Estimates for ideal, clean interfaces

When a film of TbAs(100) [Fm-3m] on SrZrO3(010) [Pnma] is calculated with estimated r²SCAN+rVV10 (remark: this method failed a lab check: work of separation), the work of separation per unit area is 1.64 J m-2.
We ran estimated r²SCAN+rVV10 on a film of VH2(111) [Fm-3m] on In(101) [I4/mmm] and found that its work of separation per unit area is 1.1 J m-2.
When I4/mmm Gd2BiO2(001) on I4/mmm TiGa3(001) is calculated with estimated r²SCAN+rVV10, the work of separation per unit area is 2.51 J m-2.
When the TiN(001)/NbB(111) interface is calculated with estimated r²SCAN+rVV10 (remark: this method has passed no lab check, and failed one on pairs that react), the interface separation energy is 2.48 J m-2.
We ran estimated r²SCAN+rVV10 on a film of Al(100) [Fm-3m] on Ru5Si3(110) [Pbam] and found that its work of separation per unit area is 4.13 J m-2.
When a film of Be(10-11) [P63/mmc] on La2O2Te(103) [I4/mmm] is calculated with estimated r²SCAN+rVV10 (remark: this method failed a lab check: work of separation), the work of separation per unit area is 1.16 J m-2.
When the Tl(0001)/La2SiO5(100) interface is calculated with estimated r²SCAN+rVV10 (remark: this method failed a lab check: a work of adhesion's change between two substrates), the interface separation energy is 0.59 J m-2.
We ran estimated r²SCAN+rVV10 on a film of Bi3Se4(0001) [R-3m] on TaS2(0001) [P63/mmc] and found that its work of separation per unit area is 0.3 J m-2.
When P-3m1 Er2O2Se(0001) on Cmcm La3TaO7(110) is calculated with estimated r²SCAN+rVV10, the work of separation per unit area is 1.18 J m-2.
We ran estimated r²SCAN+rVV10 on a film of Er(0001) [P63/mmc] on BaAg2(011) [Imma] and found that its work of separation per unit area is 1.61 J m-2.
When a film of HgCdO2(100) [C2/m] on MgGeP2(110) [I-42d] is calculated with estimated r²SCAN+rVV10, the work of separation per unit area is 1.39 J m-2.
When a film of Pt2Si3(0001) [P63/mmc] on CrCl3(0001) [R-3] is calculated with estimated r²SCAN+rVV10 (remark: this method failed a lab check: work of separation), the work of separation per unit area is 0.34 J m-2.
We ran estimated r²SCAN+rVV10 on R-3m RbLaSe2(10-14) on P42/m PdS(001) and found that its work of separation per unit area is 0.92 J m-2.
When a film of ZrSi2(010) [Cmcm] on Hf2Ge(101) [I4/mcm] is calculated with estimated r²SCAN+rVV10, the work of separation per unit area is 3.51 J m-2.
We ran estimated r²SCAN+rVV10 on Pbcn W2C(010) on Fddd RuAl2(001) (remark: this method failed a lab check: work of separation) and found that its work of separation per unit area is 4.13 J m-2.
We ran estimated r²SCAN+rVV10 on P63mc GaN(10-10) on Pnma LaAsTe(101) and found that its work of separation per unit area is 0.69 J m-2.
When a film of YbIn(110) [Pm-3m] on MgH2(101) [P42/mnm] is calculated with estimated r²SCAN+rVV10 (remark: this method failed a lab check: work of separation), the work of separation per unit area is 1.04 J m-2.
When a film of SrS(100) [Fm-3m] on InOF(011) [Fddd] is calculated with estimated r²SCAN+rVV10, the work of separation per unit area is 0.8 J m-2.
When a film of Ni2In3(10-10) [P-3m1] on ErMg(100) [Pm-3m] is calculated with estimated r²SCAN+rVV10, the work of separation per unit area is 2.87 J m-2.
We ran estimated r²SCAN+rVV10 on the Zr(0001)/Si-ended V3Si(111) interface (remark: this method has passed no lab check, and failed one on pairs that react) and found that its interface separation energy is 4 J m-2.
We ran estimated r²SCAN+rVV10 on Im-3m Ir3Ge7(100) on P-6m2 NbN(10-10) and found that its work of separation per unit area is 2.07 J m-2.
When a film of Te(10-10) [P3121] on NiF2(110) [P42/mnm] is calculated with estimated r²SCAN+rVV10, the work of separation per unit area is 0.28 J m-2.
We ran estimated r²SCAN+rVV10 on a film of SrAg5(10-10) [P6/mmm] on GeS(100) [Pnma] (remark: this method failed a lab check: work of separation) and found that its work of separation per unit area is 0.95 J m-2.
We ran estimated r²SCAN+rVV10 on a film of Ir2Si(001) [Pnma] on Ta5B6(010) [Cmmm] and found that its work of separation per unit area is 5.3 J m-2.